# Neural-network predictions for materials that may not exist

Within ML-r²SCAN+rVV10, a Tl₆Se₃S(310) slab in C2/m is found to have a valence band maximum below the vacuum level of 4.32 eV.
Within ML-r²SCAN+rVV10, the (010) surface of Ba6Zr4Se7S7 in Pnma is found to have a valence band maximum below the vacuum level of 4.69 eV.
The (102) surface of C5H5BrCuIN2 in P21/c was studied in ML-r2SCAN meta-GGA, where its valence band maximum below the vacuum level equals 4.78 eV.
Within ML-r2SCAN meta-GGA, the (100) surface of CoSn2Ge3F12 in P4/nnc is found to have a valence band maximum below the vacuum level of 6.17 eV.
Within ML-r2SCAN meta-GGA, a cadmium orthosilicate(210) slab in Pnma is found to have a valence band maximum below the vacuum level of 6.71 eV.
a Cd₂GaSbN₄(010) slab in Pmn2₁ was studied in ML-r2SCAN meta-GGA, where its valence band maximum below the vacuum level equals 4.94 eV.
The (110) surface of Ba5BeSc4O12 in Cmmm was studied in ML-r2SCAN meta-GGA, where its valence band maximum below the vacuum level equals 4.41 eV.
a RbBeAsO₄(0001) slab in R-3 was studied in ML-r2SCAN meta-GGA, where its valence band maximum below the vacuum level equals 5.14 eV.